| formula | symmetry | case | functional | remark | result |
|---|---|---|---|---|---|
| ordered Sr1.25Ca3.75LaGe6 | R3 | (3-1-27) slab | ML-r2SCAN meta-GGA | - | adsorption energy of H by r2SCAN -0.68 eV |
| orthorhombic calcium scandate (100)/cubic cesium fluoride (100) interface | - | - | ML-r2SCAN+rVV10 with HSE06 band edges | - | valence offset (film less substrate) 2.64 eV |
| V2O3(SeO4)2 | C2/c | - | ML-r2SCAN meta-GGA | - | mean electron effective mass 4.1 m_e |
| ML molybdenum disulfide in contact with cobalt disilicide (110) | - | - | ML-r2SCAN+rVV10 | - | unrelaxed work of separation 0.66 J/m² |
| CuPd(110) deposited on lithium chloride (110) (rock salt type) | - | - | ML-r2SCAN+rVV10 with HSE06 band edges | - | electron barrier 4.09 eV |
| Ag4Zn7BeIn4Se16 | I-4 | - | ML-HSEsol | - | formation energy -0.67 eV/atom |
| interface of SiGe (Ge content 34.375%) with germanium on a (001) Si0.5Ge0.5 substrate | - | - | ML-HSE06+SOC | this method failed a lab check | electron barrier from the first layer into the second 0.39 eV |
| amorphous SiO2/HfO2 interface modified by an oxide layer of 50 at.% C and 50 at.% Ra on a cation basis | - | - | ML-r2SCAN meta-GGA | a learned potential made the glass; this method failed a lab check; the HfO2 is largely crystalline | threshold shift -1.096 V |
| Mn3VFe9Ni3 | Pm-3m | (100) slab | ML-r2SCAN meta-GGA | - | surface energy 2.32 J/m2 |
| Ru alloyed with Se (T = 650 K) | - | - | ML-r2SCAN meta-GGA | - | free energy of segregation to grain boundaries -1.22 eV |
| interface of PbZr0.5Ti0.5O3 with LaGa0.5Sc0.5O3 on a (001) BaSn0.5Ti0.5O3 substrate | - | - | an ML model of a dielectric-dependent hybrid+SOC | this method failed a lab check | hole barrier from the first layer into the second 0.91 eV |
| glassy Al2O3-Ga2O3 (48 mol% Ga2O3, balance Al2O3) | - | - | ML-r2SCAN with HSE06's shift | a learned potential made the glass; this method failed a lab check | predicted Tauc gap 4.12 eV |